Learned estimates of DFT results for known or invented materials (not first-principles results):

When a V(111)/YF₃(010) junction is calculated with ML-r2SCAN+rVV10 (remark: this method failed a lab check), the work of interfacial separation is 0.9 J/m². When non-crystalline Se₀.₄₅Sb₀.₄₂Ge₀.₁₃ is calculated with ML-r2SCAN+rVV10 (remark: a learned potential made the glass), the density is 5.3 g cm⁻³. We ran ML-r2SCAN with HSE06's shift on non-crystalline Te₀.₃₉Ge₀.₃₁Ga₀.₃ (remark: a learned potential made the glass; this method failed a lab check) and found that its estimated Tauc bandgap Eg is 0.7 eV. We ran ML-r2SCAN on a neutral Mn vacancy in Mn2V2IrRh [I4/mmm] (Mn-rich) and found that its defect formation enthalpy ΔHf is 2.1 eV. We ran ML-r2SCAN on a stack with a mixed oxide of tantalum (50%) and radium (50%) between amorphous SiO₂ and amorphous HfO₂ (remark: a learned potential made the glass; this method failed a lab check; the HfO2 is largely crystalline) and found that its ΔVth is -0.76 V. We ran ML-r2SCAN with hybrid band edges on the a-Al₀.₅Hf₀.₅O₁.₂₇N₀.₃₂/InSb interface (remark: a learned potential made the glass; this method failed a lab check) and found that its ΔEc (insulator relative to the semiconductor) is 3.0 eV. When Nb₃Ta₈Pt [P3m1] is calculated with ML-r2SCAN, the estimated band gap is 0.0 eV. We ran ML-r2SCAN, quasi-harmonic to first order on ThMg₂Ni₂ [I4/mmm] and found that its mean linear thermal expansion coefficient at 300 K from r2SCAN is 13 ppm/°C.